Estimates, from a fitted model

For each compound: ML-estimated room-temperature thermal conductivity [W/(m K)]; ML-estimated enthalpy of formation [eV atom⁻¹]; ML-estimated highest optical mode frequency [THz]; ML-estimated shear modulus G [GPa]; ML-estimated θ_D [K]
S0.97Se0.03 is 1.60 -0.02 15.1 6.1 183
KAg2Br3 is 0.291 -0.99 4.48 6.8 131
SbCeS₂O is 0.91 -1.90 14.4 29.6 256
Zn0.3Ga0.7P0.61S0.39 is 11.3 -0.70 11.9 45.4 383
BiCsTe₂ is 0.57 -0.63 3.72 14.4 145
CuGa₂O₄ is 6.2 -1.85 21.7 70 517
Zr₃Te₄I is 2.78 -1.09 6.96 25.0 198
KHgBr2 is 0.54 -1.24 5.24 6.5 115